Surrogate-model predictions

At the ML-estimated hybrid DFT (HSE06) level, the Sb(Si)-Nᵢ complex in 4H-SiC (remark: shallow levels aren't counted) shows a (+/2+) level relative to the valence band maximum of 0.47 eV.
According to ML-hybrid DFT (HSE06), the Ga(Zr)-P(Zr) complex in monoclinic ZrO₂ has a binding energy (neutral defects, isolated defects minus complex) of 4.29 eV.
According to estimated hybrid DFT (HSE06), K on Hf's site next to Lu on Hf's site in monoclinic HfO2 in P21/c has a binding energy (Fermi energy at mid-gap, isolated defects minus complex) of -0.52 eV.